# Neural-network predictions (not first-principles results)

* orthorhombic In5Sb3Se2S5 [Pmmn, #59]: ML-r²SCAN+rVV10 formation enthalpy -0.5 eV atom⁻¹
* tetragonal Sc2ZrAu2 [P4/mbm, #127]: ML-r²SCAN formation enthalpy -0.6 eV atom⁻¹
* orthorhombic Sr2BeSb2 [Pmmn, #59]: ML-r²SCAN+rVV10 formation enthalpy -0.9 eV atom⁻¹
* orthorhombic LiMg7S7Cl [Cmcm, #63]: ML-r²SCAN+rVV10 formation enthalpy -1.7 eV atom⁻¹